Machine-learning estimates, not calculations

When the first-neighbour pair formed by one Na atom in place of a host Zn atom and Mg substituting for Zn in ZnTe [F-43m] is calculated with ML-predicted HSE06, the pair binding energy for a Fermi level at mid-gap is 0.02 eV. When C occupying one Y site adjacent to one Nb atom in place of a host Y atom in cubic Y2O3 [Ia-3] is calculated with surrogate HSE06, the reaction energy gain for C_Y(-1) + Nb_Y(0) → C_Y–Nb_Y(-1) is 1.42 eV. We ran ML-predicted HSE06 on the first-neighbour pair formed by the V_O defect and Li at a site normally held by Zr in monoclinic ZrO2 and found that its pair binding energy (Li_Zr(-1) + v_O(+2) → Li_Zr–v_O(+1)) is 1.56 eV. When F on Si's site next to interstitial H in zinc-blende SiGe (an ordered alloy) is calculated with estimated HSE06, the binding energy (positive if they attract) (between neutral defects) is 2.34 eV. When B on W's site next to interstitial vanadium (V, which isn't a vacancy) in 2H-WS2 [P63/mmc] is calculated with ML-HSE06, the binding energy Eb (EF at the VBM, isolated defects minus complex) is 2.08 eV. When the nearest-neighbour pair of Be on the Ga sublattice and W occupying one Ga site in beta-Ga2O3 is calculated with ML-predicted HSE06, the complex binding energy, Be_Ga(-1) + W_Ga(+1) → Be_Ga–W_Ga(0) is 0.51 eV. We ran ML-predicted HSE06 on the nearest-neighbour pair of Al at a site normally held by Si and a single Zn atom replacing Si in diamond cubic Si and found that its binding energy for Al_Si(-1) + Zn_Si(0) → Al_Si–Zn_Si(-1) is 0.89 eV. When the first-neighbour pair formed by a single Cu interstitial and the V_Zr defect in HfZrO4 [Pc] (an ordered alloy) is calculated with ML-HSE06, the defect-pair binding energy for v_Zr(0) + Cu_i(+2) → v_Zr–Cu_i(+2) is 1.88 eV.